According to ML-r2SCAN with HSE06 band edges, the WB₂–3C-SiC(001) interface (remark: this method failed a lab check) has a ΦBn of 0.58 eV. According to ML-r2SCAN with HSE06 band edges, the CaSn₃–AlP(110) interface (remark: this method failed a lab check) has a ΦBn of 0.81 eV. According to ML-r2SCAN with HSE06 band edges, the HfH₂–O-terminated diamond(111) interface (remark: this method failed a lab check) has a ΦBn of 3.67 eV. At the ML-r2SCAN with HSE06 band edges level, the ReSi–InAlAs₂(001) interface (remark: this method failed a lab check) shows a ΦBn of 0.61 eV. At the ML-r2SCAN with HSE06 band edges level, the Zr₂Rh–AlP(001) interface (remark: this method failed a lab check) shows a ΦBn of 0.44 eV. According to ML-r2SCAN with HSE06 band edges, the VGe₂–Si(111) interface, with Sn segregated at the interface (remark: this method failed a lab check) has a ΦBn of 0.50 eV. According to ML-r2SCAN with HSE06 band edges, the MoNi₃–Ga₂AsSb(110) interface (remark: this method failed a lab check) has a ΦBn of 0.07 eV. According to ML-r2SCAN with HSE06 band edges, the YZn₃–diamond(110) interface (remark: this method failed a lab check) has a ΦBn of 4.18 eV.